Surrogate-model predictions for real and hypothetical materials (not first-principles results)

Compound & Space group & Case & Method & Work function Φ [eV] \\
\hline
Zr3AlO & Cmcm & (112) surface & ML-r2SCAN+rVV10 & 3.69 \\
LaRh6Si3Sb & P-6m2 & (11-22) surface & ML-r2SCAN & 4.08 \\